Properties predicted by machine learning for materials that may not exist.

Q: What does ML-r²SCAN give for Sr2Pd3Al4Sn [P-4m2]?
A: The optical reflectivity R at 550 nm is 64 %.